Surrogate-model predictions

hexagonal Hf(0001)/monoclinic TaAs2(20-1) junction by surrogate r²SCAN+rVV10 -> work of separation 4.04 J/m²
orthorhombic NbB(001)/tetragonal WB(001) junction by surrogate r²SCAN+rVV10 -> work of separation 4.4 J/m²
CuPd(110) on WB(112) (α-MoB structure) by surrogate r²SCAN+rVV10 (remark: this method has passed no lab check, and failed one on pairs that react) -> work of separation 3.83 J/m²
tetragonal Ti5Te4(110)/hexagonal TiB2(10-11) junction by surrogate r²SCAN+rVV10 -> work of separation 1.55 J/m²
orthorhombic TiGe2(010)/cubic Li2Se(111) junction by surrogate r²SCAN+rVV10 (remark: this method failed a lab check: work of separation) -> work of separation 0.41 J/m²
cuprite Cu2O(111)/orthorhombic TcP3(100) junction by surrogate r²SCAN+rVV10 -> work of separation 1.83 J/m²
ilmenite-type CaSnO3(01-12)/cubic MgAl2O4(100) junction by surrogate r²SCAN+rVV10 -> work of separation 2.49 J/m²
Pm-3m TaIr3(100) on C2/m As2Te3(001) by surrogate r²SCAN+rVV10 (remark: this method failed a lab check: work of separation) -> work of separation 3.29 J/m²